At the ML-DFT-r2SCAN level, Ag₃VCr₈Se₁₆ [R3m, No. 160] shows a shear modulus of elasticity of 21 GPa. At the ML-DFT-r2SCAN level, a (001)-oriented surface of SrSc₂Se₄ [Pnma, No. 62] shows a surface energy per unit area of 0.6 J/m^2. At the ML-DFT-HSE06 level, K₆La₃Pr₃Sb₈ [I-43d, No. 220] (remark: 4f levels left out) shows a predicted band gap of 1.0 eV. At the ML-DFT-r2SCAN level, TlScTe2 [R-3m] shows a shear modulus of elasticity of 22 GPa.